Crystal & Space group & Functional & Predicted E$_{gap}$ with SO coupling [eV] \\
\hline
hexagonal Co$_{5}$Cr$_{7}$Pt$_{3}$Ru$_{14}$Sn$_{7}$ & P$\bar{6}$m2 & ML-r2SCAN meta-GGA & 0.00 \\
Ga5SnSb3S & P1 & ML-HSE06 hybrid DFT & 0.64 \\
La4SbAs3 & Cmmm & ML-HSE06 hybrid DFT & 0.01 \\
monoclinic F$_{8}$H$_{2}$SbTl & C2/m & ML-r2SCAN+rVV10 & 4.67 \\